Task: estimate the ML-r2SCAN+rVV10 result for a-Ge35As18Sb27Se20 (at.%) (remark: a learned potential made the glass).
Answer: density 5.3 g/cc

Q: What does ML-r2SCAN+rVV10 give for amorphous In81Sn10Cu9 oxide (remark: a learned potential made the glass)?
A: The density is 6.8 g/cc.